Properties predicted by machine learning for real and hypothetical materials (not first-principles results):

We ran ML-r2SCAN on the Ca–α-Ga<sub>2</sub>O<sub>3</sub>(11-20) interface and found that its specific interfacial energy is -6.48 J m⁻². We ran ML-r2SCAN on the PdGa–ZnO(0001) interface and found that its specific interfacial energy is 1.28 J m⁻². We ran ML-r2SCAN on the NbB<sub>2</sub>–ZnTe(110) interface and found that its specific interfacial energy is 1.39 J m⁻². When the BePd–BeTe(110) interface is calculated with ML-r2SCAN, the specific interfacial energy is 1.11 J m⁻². When the Y<sub>3</sub>Si<sub>5</sub>–GaP(110) interface is calculated with ML-r2SCAN, the specific interfacial energy is -0.05 J m⁻². We ran ML-r2SCAN on the LaSi<sub>2</sub>–c-BN(001) interface and found that its specific interfacial energy is 3.06 J m⁻². We ran ML-r2SCAN on TiIr on ZnO(000-1) and found that its specific interfacial energy is -2.90 J m⁻². When the V<sub>3</sub>Ge–c-BN(001) interface is calculated with ML-r2SCAN, the specific interfacial energy is 3.42 J m⁻². When the ScNiSi–diamond(001) interface is calculated with ML-r2SCAN, the specific interfacial energy is 3.73 J m⁻². We ran ML-r2SCAN on the Ti<sub>3</sub>SiC<sub>2</sub>–GaAs(001) interface and found that its specific interfacial energy is -0.83 J m⁻². We ran ML-r2SCAN on the La–c-BN(110) interface and found that its specific interfacial energy is 1.87 J m⁻². When the RhGe–GaSb(110) interface is calculated with ML-r2SCAN, the specific interfacial energy is 0.61 J m⁻². When ZrAl3 on AlN(0001) is calculated with ML-r2SCAN, the specific interfacial energy is 1.99 J m⁻². When the Ir–AlP(001) interface is calculated with ML-r2SCAN, the specific interfacial energy is 0.57 J m⁻². When HfRu on InAlAs2(001) is calculated with ML-r2SCAN, the specific interfacial energy is 0.99 J m⁻². When the Hf<sub>5</sub>Ga<sub>3</sub>–CdZnTe<sub>2</sub>(110) interface is calculated with ML-r2SCAN, the specific interfacial energy is 0.49 J m⁻². When Sc5Si3 on 3C-SiC(110) is calculated with ML-r2SCAN, the specific interfacial energy is 1.81 J m⁻². When YGa on diamond(111) is calculated with ML-r2SCAN, the specific interfacial energy is 2.83 J m⁻². When the LaGa<sub>2</sub>–AlGaSb<sub>2</sub>(001) interface is calculated with ML-r2SCAN, the specific interfacial energy is 0.17 J m⁻². When the Ti<sub>3</sub>AlC<sub>2</sub>–GaSb(001) interface is calculated with ML-r2SCAN, the specific interfacial energy is -0.35 J m⁻². When the Zr<sub>2</sub>Cu–GaP(110) interface is calculated with ML-r2SCAN, the specific interfacial energy is -1.15 J m⁻². When the LaPd<sub>3</sub>–c-BN(110) interface is calculated with ML-r2SCAN, the specific interfacial energy is 3.26 J m⁻². When the HfSn–Si(001) interface, with segregated In is calculated with ML-r2SCAN, the specific interfacial energy is 0.69 J m⁻². When the NiSi<sub>2</sub>–Ge(110) interface is calculated with ML-r2SCAN, the specific interfacial energy is 0.85 J m⁻².